The following values are all machine-learning estimates of the named functional's results, rather than calculations or measurements. Some random noise has been added.

The ML-HSE06 result for the defect-pair binding energy of InGaZnO4 containing Zr on the Ga sublattice and the Zn vacancy as nearest neighbours (remark: all defects neutral) is 3.0 eV.
The ML-HSE06 result for the incremental interstitial binding energy of a single S interstitial attached to a vacancy decorated with three As on adjacent substitutional sites in germanium (remark: all defects neutral) is about 0.9 eV.
For a complex of one vacancy and three In on adjoining lattice sites in Si with an interstitial Ta atom attached, ML-HSE06 gives the interstitial binding energy (relative to the existing neutral cluster and a distant neutral interstitial, positive if bound) as 1.5 eV.
The ML-r2SCAN best-site segregation energy (interface minus semiconductor interior) for the amorphous Ga2O3/Ge(001) heterointerface hosting interstitial O (remark: an idealized interface; a learned potential made the glass) is about -3.1 eV.
As for one P atom in place of a host Si atom and S at a site normally held by Si in adjacent positions in the SiGe (F-43m) lattice, the complex binding energy (sum of the two neutral formation energies minus that of the neutral pair) with ML-HSE06 comes out at 0.34 eV.
The short answer is that the ML-HSE06 capture energy (drop in energy on adding one neutral interstitial to the neutral cluster) for the defect in silicon made by adding the Li_i defect to the vacancy-dopant cluster SnV is 1.2 eV.
The ML-r2SCAN relaxed work of adhesion for Al(111) on SrF2(110) (fluorite structure) with 5.7 atoms of O per square nanometre where the two meet (remark: not checked against measurements) is about 0.7 J/m².
